Predictions of a model fitted to DFT (not calculations):

ML-r²SCAN+rVV10, without spin-orbit coupling, over all directions predicts that H16C9NCl3O3 (Imma, No. 74) has an average electron effective mass of 6.1 mₑ. ML-r²SCAN gives Cr2 Si1 Sn1 Sr1 (I4mm, No. 107) a heat of formation of -0.27 eV/atom. ML-r²SCAN with HSE06 band edges predicts that gold incorporated on the carbon sublattice in CaC2 (calcium acetylide) (I4/mmm, No. 139) (remark: further charges may be stable) has a (+1/0) level relative to the valence band maximum of 2.01 eV. ML-r²SCAN, averaged at 300 K, over all directions gives Li7N2Cl (R-3m) an avg. m_h* of 2.07 mₑ. ML-r²SCAN+rVV10 gives Pb(001) bonded to W2C(111) (ζ-Fe2N type) (remark: this method failed a lab check) a reversible work per unit area to separate the interface into two free surfaces of 1.97 J/m². ML-DD-RSH-CAM predicts that niobium incorporated on the hafnium sublattice in Hf2 Mg1 O5 (Cmcm, No. 63) (remark: further charges may be stable) has a (+1/0) level relative to the valence band maximum of 4.98 eV. ML-r²SCAN gives Cs1 F6 Na1 Th1 (P-3, No. 147) a static dielectric constant κ of 8.4. ML-r²SCAN+rVV10 gives Ni(001) bonded to Ti-terminated TiB2(0001) (aluminium diboride type) (remark: this method failed a lab check) a reversible work per unit area to separate the interface into two free surfaces of 5.72 J/m². ML-r²SCAN predicts that Sr on CdSe(10-10) has an interface energy of -4.25 J/m². ML-r²SCAN+rVV10 predicts that amorphous Ni33Al28Ge25Si14 oxide (remark: a learned potential made the glass) has an energy of formation from the elements of -2.34 eV/atom. ML-r²SCAN+rVV10 predicts that a-ZrO2-SiO2 (molar ratio 63:37) (remark: a learned potential made the glass) has a Young's modulus of 104 GPa. ML-r²SCAN+rVV10 gives amorphous Hf71Nb14Mg10Al5 oxide (remark: a learned potential made the glass) a dens. of 8.10 g/cm^3.